Rough figures, taken from calculations and perturbed at random.

The approximate HSE value of the E_b (positive means attraction) for neutral defects for the (Sr(Hf)–N(O)) defect complex in monoclinic hafnium zirconate (No. 7, an ordered alloy) is 2.39 eV.
Q: What is the approximate HSE E_b (positive means attraction) for neutral defects for the (Vac(Al)–Sr(La)) defect complex in rhombohedral perovskite lanthanum aluminum oxide (remark: the host may rearrange around Sr_La–v_Al(0))? A: 1.46 eV.
Approximate HSE predicts the E_b (positive means attraction) for neutral defects for the (O(i)–S(Ge)) defect complex in alpha-germanium to be about 0.28 eV.
Result for the (Y(Al)–Ge(Al)) defect complex in α-aluminium oxide (No. 167), approximate HSE level, E_b (positive means attraction) for neutral defects: -0.1 eV.
Applied to S on C's site next to Ti on Si's site in 4H-SiC (P63mc), approximate HSE gives the E_b (positive means attraction) for neutral defects as about 1.43 eV.
Method: approximate HSE; property: E_b (positive means attraction) for neutral defects; structure: C on S's site next to F on S's site in 2H-MoS2 (P63/mmc); value: about 1.09 eV.
The predicted E_b (positive means attraction) for neutral defects for Se on Si's site next to interstitial F in diamond cubic Si (Fd-3m), using approximate HSE, is 1.98 eV.
Approximate HSE predicts the E_b (positive means attraction) for neutral defects for the (O(i)–In(Ga)) defect complex in β-gallia to be -0.33 eV.
Estimated E_b (positive means attraction) for neutral defects for C on O's site next to Ge on Zr's site in monoclinic ZrO2 (P21/c) (approximate HSE): 1.74 eV.
Within the approximate HSE approximation, the E_b (positive means attraction) for neutral defects for the (Zr(Ga)–Be(Ga)) defect complex in beta-gallia (No. 12) takes the value 4.13 eV.
Using approximate HSE, we find that the E_b (positive means attraction) for neutral defects for the (Hf(Si)–Ge(Si)) defect complex in α-quartz silicon(IV) oxide (No. 154) is about -0.06 eV.
Next is the (Hf(Al)–Ge(Al)) defect complex in wurtzite aluminium nitride (No. 186), where approximate HSE puts the E_b (positive means attraction) for neutral defects at 1.59 eV.
The approximate HSE prediction for the E_b (positive means attraction) for neutral defects of As on N's site next to Fe on Ga's site in wurtzite GaN (P63mc) is about 0.31 eV.
